crystal; space group; method; cohesive energy Ec including the spin-orbit interaction [eV atom⁻¹]
Cs2GeAs2O6; P-3m1; ML-DFT-r2SCAN; 4.2
tetragonal ZnNi3Si; P4mm; ML-DFT-r2SCAN; 4.3
orthorhombic Rh3SnBi; Pnma; ML-DFT-r2SCAN; 4.3
tetragonal YMnPdSi2; I-4m2; ML-DFT-r2SCAN; 5.0
K2NbCl2Al4; C2/m; ML-r2SCAN+rVV10; 3.6
trigonal RbNaHfCl6; P-31c; ML-r2SCAN+rVV10; 4.0
tetragonal Ta2Ni5B2P; P4/mbm; ML-DFT-r2SCAN; 5.8
cubic K4LaNp3O12; Im-3m; ML-DFT-r2SCAN; 5.6
tetragonal Ca3Mg10Rh12W3Au4; I4mm; ML-DFT-r2SCAN; 4.3
orthorhombic Sr2Ca6MnAlIn3Pt3; Amm2; ML-DFT-r2SCAN; 3.5
orthorhombic SrIr2Pd2Au4; Cmmm; ML-DFT-r2SCAN; 4.3
Ca2S3; P4/mbm; ML-DFT-r2SCAN; 4.4
SrSnMoO6; P-31c; ML-DFT-r2SCAN; 5.4
monoclinic RaAl3Tl3Se8; C2/c; ML-r2SCAN+rVV10; 3.6
tetragonal Ti2Cr6InFe27; I4/mmm; ML-DFT-r2SCAN; 4.3
tetragonal SrAl3NiIrAu; I4/mmm; ML-DFT-r2SCAN; 4.5
rhombohedral Sc2ZnSe; R-3m; ML-DFT-r2SCAN; 4.0
rhombohedral BaLaPtPd; R3m; ML-r2SCAN+rVV10; 4.9
Sr4ON2; P21/c; ML-DFT-r2SCAN; 4.0
triclinic ordered Rb2Sn0.5Si0.5Te3; P1; ML-r2SCAN+rVV10; 2.9
tetragonal NaAcSe2; I41/amd; ML-r2SCAN+rVV10; 4.5
tetragonal Y2TmPt4Ga3; P-4m2; ML-DFT-r2SCAN; 5.2
hexagonal WNb4S8; P63/mmc; ML-DFT-r2SCAN; 5.5
Sc9Ta6Ni5C5; P3m1; ML-DFT-r2SCAN; 6.2
orthorhombic BaIn3Ga5; Cmcm; ML-DFT-r2SCAN; 2.7
triclinic Mg5Be10Ir2Pt3; P-1; ML-DFT-r2SCAN; 4.2
Zr5AuGe3; P-62m; ML-DFT-r2SCAN; 5.6
cubic Sr2Rh2Cu15; F-43m; ML-DFT-r2SCAN; 3.8
orthorhombic In2NiRhAl4; Amm2; ML-r2SCAN+rVV10; 4.2
hexagonal Mg3Ta7O19; P63/m; ML-DFT-r2SCAN; 6.9
ZrTiSnC; P-3m1; ML-DFT-r2SCAN; 6.0
orthorhombic SrAl7Ga4Ag2; Pmm2; ML-DFT-r2SCAN; 3.2